Machine-learning estimates, not calculations

Compound & Method & Remark & Work of separation [J/m^2] \\
\hline
film of Ta₂B(101) on trigonal Si₃N₄(101̄0) & surrogate r2SCAN+rVV10 & this method failed a lab check: work of separation & 3.94 \\
film of LaCd(100) on SiC(100) [F4̄3m] & surrogate r2SCAN+rVV10 & this method failed a lab check: work of separation & 4.31 \\
Fddd Ag2SO4(001) on I4/mmm Rb2HgO2(001) & surrogate r2SCAN+rVV10 & - & 0.4 \\
film of IrO₂(100) on rock-salt NbN(100) & surrogate r2SCAN+rVV10 & - & 3.78 \\
film of NbB(001) on CuS(0001) & surrogate r2SCAN+rVV10 & - & 2.86 \\
film of K(111) on BaF₂(111) & surrogate r2SCAN+rVV10 & this method failed a lab check: work of separation & 0.27 \\
Fm-3m Au(100) on F-43m GaAs(110) & surrogate r2SCAN+rVV10 & this method failed a lab check: work of separation & 1.41 \\
film of YbSi₂(112̄0) on Mo₃Ge(100) & surrogate r2SCAN+rVV10 & - & 2.96 \\
film of Nb₂Se(100) on cubic ZnS(110) & surrogate r2SCAN+rVV10 & this method failed a lab check: work of separation & 0.97 \\
film of Li(110) on GdNbO₄(110) & surrogate r2SCAN+rVV10 & this method failed a lab check: work of separation & 1.56 \\
film of K₂PtCl₄(001) on HoN(100) & surrogate r2SCAN+rVV10 & - & 0.31 \\
film of SrPd₅(112̄1) on LuPd(110) & surrogate r2SCAN+rVV10 & - & 3.23 \\
film of Ni₃Sn₄(100) on TiAl(110) & surrogate r2SCAN+rVV10 & - & 3.05 \\
film of Nb₃Pt(110) on ZrTe(101̄0) & surrogate r2SCAN+rVV10 & - & 2.14 \\
film of Cs₂SnCl₆(111) on Rb₂SnCl₆(111) & surrogate r2SCAN+rVV10 & - & 0.34 \\
film of Pt₆Si₅(001) on B₆As(0001) & surrogate r2SCAN+rVV10 & this method failed a lab check: work of separation & 3.61 \\
film of V₃Sb(110) on Zr(101̄0) & surrogate r2SCAN+rVV10 & - & 4.45 \\
film of CoSi(111) on GdTaO₄(010) & surrogate r2SCAN+rVV10 & this method failed a lab check: work of separation & 1.16 \\
film of AuSn₄(010) on TaAs₂(201̄) & surrogate r2SCAN+rVV10 & - & 1.22 \\
Sc(0001)/A-type sesquioxide-type La₂O₃(0001) & surrogate r2SCAN+rVV10 & this method failed a lab check: a work of adhesion's change between two substrates & 1.8 \\
I41/amd Mo2N(001) on I4/mcm Mo2B(211) & surrogate r2SCAN+rVV10 & - & 4.06 \\
film of Li₂AgSb(110) on MgH₂(110) & surrogate r2SCAN+rVV10 & - & 0.98 \\
Cmcm Hf3AlN(001) on Im-3m Cs(100) & surrogate r2SCAN+rVV10 & - & 0.66 \\
film of monoclinic HfO₂(111̄) on SiC₂N₄(100) & surrogate r2SCAN+rVV10 & - & 1.58 \\